Surrogate-model predictions for known or invented materials

[ML-r2SCAN] Mg24Al4Cu2Ag3 (space group Pm-3m): reflectance (633 nm) = 82.5 %
[ML-r2SCAN] rhombohedral KPF6 (space group No. 148): estimated least direct gap with spin-orbit coupling = 8.10 eV
[ML-r2SCAN+U] monoclinic Co3O2F4 (space group No. 14): distance to the next valence band of its spin = 0.004 eV
[ML-r2SCAN+rVV10 shifted to the HSE06 gap] trigonal CdBr2 (space group No. 164): efficiency of an ideal solar cell 0.5 μm thick by direct absorption = 0.2 %
[ML-r2SCAN] Ca3Y7Zr2In3 (space group Cmm2): elastic constant (C33) = 79 GPa
[ML-r2SCAN] monoclinic TaIn2W2Cr4 (space group No. 12): mean sound speed = 2.86 km/s
[ML-PBEsol] tetragonal BaPd2Si2 (space group No. 139): density = 6.61 g/cm³
[ML-r2SCAN+rVV10] monoclinic Rb2WO4 (space group No. 15), at 300 K: median lifetime (heat carriers) = 3.79 ps
[ML-HSE06] Bi2Te3 (space group P63mc): electronic polarisability = 36.4 Å³ per formula unit
[ML-r2SCAN] Nd2Ru2O7 (space group Fd-3m): highest phonon frequency = 681 cm-1
[ML-r2SCAN] tetragonal VNb4Mn5 (space group No. 123): reflectance (550 nm) = 56.5 %
[ML-r2SCAN shifted to the HSE06 gap] BaTiTeO6 (space group Cmc21): refractive index at 589 nm = 1.98